These calculated values have been blurred a little, so none is exact

We ran approximate HSE on the O<sub>C</sub>-N<sub>C</sub> associate in 4H-SiC in P6<sub>3</sub>mc, no. 186 and found that its transition level (+1/−1) below E<sub>c</sub> is 0.06 eV.
When the V<sub>Ga</sub>-Hf<sub>In</sub> associate in indium gallium zinc oxide InGaZnO<sub>4</sub> in P2/m, no. 10 (alloy with ordered site occupancy) is calculated with approximate HSE (remark: Hf_In–v_Ga(+3) can rearrange into a lower defect; the host may rearrange around Hf_In–v_Ga(+3); Hf_In–v_Ga(+2) can rearrange into a lower defect; the host may rearrange around Hf_In–v_Ga(+2); Hf_In–v_Ga can rearrange into a lower defect), the triple donor level (+3/+2) below E<sub>c</sub> is 2.48 eV.